Every entry in this file is a machine-learned estimate of what the listed functional would return, not a calculated or measured result. Some random noise has been added.

Our ML-HSE06 estimate of the pairing energy (energy cost of separating the pair) for neutral defects for Br on O's site next to interstitial Ti in tetragonal SrTiO3 (I4/mcm) is -0.1 eV.
Within ML-r²SCAN, the work of separation (relaxed, with the impurity staying on whichever surface gives the lower energy) for the Tl(0001)-on-TaC(001) (rock salt type) interface carrying a sheet density of 6.0e14 H atoms per cm² (remark: not checked against measurements) comes to about 0.8 J/m².
What does ML-r²SCAN give for the segregation energy (dopant energy at the best interface site minus that inside the semiconductor) of the Be_Si substitutional defect at the boundary between SiGe(110) and a film of Y3Si5 (remark: an idealized interface)? -1.5 eV.
What does ML-HSE06 give for the pairing energy (energy cost of separating the pair) for neutral defects of a pair made of a Pd interstitial defect and Ga substituting for Sc in C-type Sc2O3? 1.74 eV.
Based on ML-r²SCAN, the relaxed interfacial work of separation for Sn(100) deposited over an amount of Mg equivalent to 0.94 ML on VC(110) (rock salt type) (remark: not checked against measurements) is estimated at about 1.3 J/m².
The ML-HSE06 functional places the E_bind (positive means attraction) for neutral pair from neutral constituents for interstitial Cl next to interstitial N in zinc-blende GaAs (F-43m) at 0.9 eV.
Within ML-HSE06, the complex binding energy (neutral defects, energy cost of separating the pair) for the Na_i–B_i complex in A-lanthana comes to about 1.6 eV.
Using ML-HSE06, we find that the binding energy of the complex (neutral defects, isolated defects minus complex) for the Va_F-B_Ca complex in CaF2 (Fm-3m) is 0.0 eV.
For reference, the ML-r²SCAN interfacial segregation energy (energy at the preferred interface site, taking the semiconductor interior as zero) for an interstitial Co atom at the plane of contact between ScPt and Si(111) (remark: an idealized interface) is -1.5 eV.
For a vacancy of Al next to Ru on Al's site in α-Al2O3 (R-3c), the pair binding energy (neutral pair from neutral constituents, energy released on pairing) expected from ML-HSE06 is 2.5 eV.
At the ML-r²SCAN level, the relaxed interfacial work of separation for Nb(110) deposited over an amount of O equivalent to 0.58 ML on YF3(010) (β-YF3 type) (remark: not checked against measurements) is about 0.80 J/m².
For the interface segregation energy (referenced to the dopant inside the semiconductor, negative if the best interface site attracts it) of one As atom in place of a host Si atom at the interface of a-Y0.6B0.4O1.5 on Si(001) (remark: an idealized interface; a learned potential made the glass), ML-r²SCAN yields -0.59 eV.
The table lists the ML-r²SCAN best-site segregation energy for one S atom in place of a host Si atom at an interface site in the Sr/Si(110) stack (remark: an idealized interface) as about -3.1 eV.
